# Neural-network predictions for real and hypothetical materials

[ML-r2SCAN+rVV10] In1 S3 Ta3 (space group P63/m): bulk modulus = 74 GPa
[ML-r2SCAN+rVV10 with HSE06 band edges] Ir (111) in contact with YOF (0001): electron barrier = 4.00 eV
[ML-HSE06+SOC] Ga0.625In0.375As/InP interface, strained to CdS0.5625Se0.4375 (110) (remark: this method failed a lab check): electron barrier from the first layer into the second = 0.36 eV
[ML-r2SCAN meta-GGA] Al2 Pt1 (space group I4/mmm), (1 1 2) surface plane: work function = 4.44 eV
[an ML model of a dielectric-dependent hybrid+SOC] PbTiO3/KTa0.25Nb0.75O3 on GdScO3(001) (remark: this method failed a lab check): hole barrier from the first layer into the second = 1.07 eV
[ML-r2SCAN meta-GGA] Be1 Cd2 S4 Zn1 (space group P-1): static permittivity = 9.0
[ML-HSE06+SOC] GaSb0.4375P0.5625/Ga0.875In0.125As interface, strained to GaAs (001) (remark: this method failed a lab check): electron barrier from the first layer into the second = -0.50 eV
[ML-r2SCAN and r2SCAN+rVV10] Cs1 I3 Pb1 (space group Pnma): static permittivity = 12.8
[ML-r2SCAN meta-GGA] B2 Mg1 Pt3 (space group P6422): mean linear thermal expansion at 300 K = 8.1 ppm/K
[ML-HSE06+D3] Ga32 N31 Sb1 (space group Imm2): predicted band gap = 1.54 eV
[ML-r2SCAN+rVV10] 2L-BiBr3 (remark: this method failed a lab check): work of separation = 0.179 J/m²
[ML-r2SCAN+D4] Cr1 Nb1 Sc1 Te3 (space group Im-3): predicted band gap = 0.00 eV
[ML-r2SCAN meta-GGA] nickel-titanium-boron glass (51 at.% Ni, 26 at.% Ti and 23 at.% B) (remark: a learned potential made the glass): formation energy = -0.36 eV/atom
[ML-HSE06 hybrid DFT] O12 Sc6 W1 (space group R-3), H in an interstitial position (remark: further charges may be stable): transition level above valence band (0/-1) = 4.20 eV
[ML-HSE06 hybrid DFT] Cs2 O5 V1 (space group P4/mmm): predicted band gap = 3.10 eV
[ML-r2SCAN meta-GGA] O4 Se1 Tl1 (space group R-3): electronic permittivity by r2SCAN = 3.44